Surrogate-model predictions

Q: What does estimated r2SCAN+rVV10 give for the TiC(100)/HoS(100) interface?
A: The work of separation W_sep is 1.4 J m-2.

Q: What does estimated r2SCAN+rVV10 give for the In(110)/rhombohedral Al2O3(0001) interface (remark: this method failed a lab check: work of separation)?
A: The work of separation W_sep is 0.9 J m-2.

Task: estimate the estimated r2SCAN+rVV10 result for Ca(111) on MoO2(010) (tugarinovite structure) (remark: this method has passed no lab check, and failed one on pairs that react).
Answer: work of separation W_sep 3.2 J m-2

Q: What does estimated r2SCAN+rVV10 give for Pm-3n V3Sn(100) on Fm-3m ZrO2(110) (remark: this method failed a lab check: work of separation)?
A: The work of separation W_sep is 2.1 J m-2.